Predictions of a model fitted to DFT for known or invented materials (not simulated directly):

ML-r2SCAN+rVV10 predicts that tetragonal K₄Ag₃Br₁₀ [#139] has an intraband plasma frequency of 2.6 eV.

ML-r²SCAN predicts that triclinic Sc₈B₇I₇ [#2] has an intraband plasma frequency of 1.5 eV.

ML-r²SCAN gives Mg3Pt2Sn2 [P63/mmc] an intraband plasma frequency of 5.0 eV.

ML-r2SCAN+rVV10 gives monoclinic Sr₂RuSb₂ [#12] an intraband plasma frequency of 2.0 eV.